- Ra2MgPuO6 in Fm-3m, at 300 K: ML-DFT (r2SCAN) phonon thermal conductivity of the isotopically pure crystal 5 W m⁻¹ K⁻¹
- BaP2O6 in P21/c: ML-DFT (r2SCAN) isotopically pure average lattice thermal conductivity at room temperature (r2SCAN, BTE) 1.3 W m⁻¹ K⁻¹
- La2O3 in Pbcn, at 300 K: ML-r2SCAN+rVV10 phonon thermal conductivity of the isotopically pure crystal 4 W m⁻¹ K⁻¹
- monoclinic Ba2Cu2CeSe5 in #12, 300 K: ML-r2SCAN+rVV10 phonon thermal conductivity of the isotopically pure crystal 2.1 W m⁻¹ K⁻¹
- orthorhombic BaBAsSe4 in #62, 300 K: ML-r2SCAN+rVV10 phonon thermal conductivity of the isotopically pure crystal 0.8 W m⁻¹ K⁻¹
- Rb4Ga4P12Ge7 in P-43n, temperature: 300: ML-DFT (r2SCAN) isotopically pure average lattice thermal conductivity at room temperature (r2SCAN, BTE) 2.6 W m⁻¹ K⁻¹
- monoclinic LuTaO4 in #15: ML-DFT (r2SCAN) isotopically pure average lattice thermal conductivity at room temperature (r2SCAN, BTE) 6 W m⁻¹ K⁻¹
- NdNbO4 in C2/c, at 300 K: ML-DFT (r2SCAN) phonon thermal conductivity of the isotopically pure crystal 4 W m⁻¹ K⁻¹